largely disordered BeHf on a-ZrO2
functional: ML-r²SCAN
remark: a learned potential made the glass; this method failed a lab check
effective work function: 3.61 eV

amorphous Si0.7Nb0.3O2.15 on GaN
functional: ML-r2SCAN with hybrid band edges
remark: a learned potential made the glass; this method failed a lab check
conduction band offset (Si0.7Nb0.3O2.15 relative to GaN): 1.89 eV